Machine-learning estimates, not calculations

Within ML-predicted hybrid DFT (HSE06), the silver–phosphorus complex (Ag_Hf–P_Hf) in polar orthorhombic HfO2 [Pca21, No. 29] is found to have a pairing energy (energy released on pairing) for neutral defects of 4.56 eV.
S on C's site next to Sb on C's site in C [Fd-3m] was studied in estimated hybrid DFT (HSE06), where its pairing energy (energy released on pairing) for (S_C–Sb_C)⁺ formed from S_C⁰ + Sb_C⁺ equals 0.3 eV.
Within ML-hybrid DFT (HSE06), C on Ga's site next to Hf on Ga's site in β-Ga2O3 [C2/m] is found to have a pairing energy (energy released on pairing) for Fermi level at the host's own trapped hole's level of -0.13 eV.
Within ML-hybrid DFT (HSE06), the manganese–chromium complex (Mn_In–Cr_i) in bixbyite In2O3 [Ia-3, No. 206] (remark: shallow levels aren't counted) is found to have a charge-state transition level (3+/4+) under the CBM of 2.09 eV.
Within surrogate hybrid DFT (HSE06), a complex of zinc at a substitutional site and the vanadium interstitial in diamond cubic Si (remark: shallow levels aren't counted) is found to have a charge-state transition level (0/+) referenced to the VBM of 0.44 eV.
Within ML-hybrid DFT (HSE06), the vacancy–potassium complex (Vac_O–K_i) in rutile GeO2 is found to have a pairing energy (energy released on pairing) for (Vac_O–K_i)³⁺ formed from Vac_O²⁺ + K_i⁺ of -0.43 eV.
Within ML-predicted hybrid DFT (HSE06), the silver–boron complex (Ag_Si–B_Si) in 4H-SiC [P63mc, No. 186] (remark: shallow levels aren't counted) is found to have a charge-state transition level (-/0) referenced to the VBM of 0.72 eV.
Vac_O-mediated Se_O diffusion in rhombohedral Al2O3 [R-3c, No. 167] (corundum, doubly positive) was studied in ML-estimated hybrid DFT (HSE06), where its migration barrier equals 2.71 eV.
Within ML-estimated hybrid DFT (HSE06), the arsenic–chromium complex (As_Zr–Cr_i) in monoclinic ZrHfO4 [Pc, No. 7] (ordered alloy) is found to have a pairing energy (energy released on pairing) for (As_Zr–Cr_i)⁵⁺ formed from As_Zr⁺ + Cr_i⁴⁺ of 0.35 eV.
Within ML-hybrid DFT (HSE06), the lutetium–zinc complex (Lu_Si–Zn_Si) in alpha-quartz SiO2 is found to have a pairing energy (energy released on pairing) for (Lu_Si–Zn_Si)²⁻ formed from Lu_Si⁻ + Zn_Si⁻ of 0.09 eV.
Within surrogate hybrid DFT (HSE06), the zinc–chlorine complex (Zn_Ge–Cl_i) in alpha-Ge is found to have a pairing energy (energy released on pairing) for (Zn_Ge–Cl_i)⁻ formed from Zn_Ge²⁻ + Cl_i⁺ of 1.03 eV.